Estimated by a model fitted to DFT

Crystal & Space group & System & Functional & Remark & Transition level above valence band (0/-1) [eV] \\
\hline
carbon & Fd3̄m & complex of a substitutional N dopant and a substitutional O dopant (NC–OC) & estimated HSE06 & shallow levels aren't counted & 3.42 \\